ML-r²SCAN gives LaFeAl₅ in P4/mmm a plasma frequency of 2.70 eV. ML-r²SCAN predicts that Cs5SnP3 in Pnma (at 300 K) has an isotopically pure lattice thermal conductivity of 0.312 W/(m K).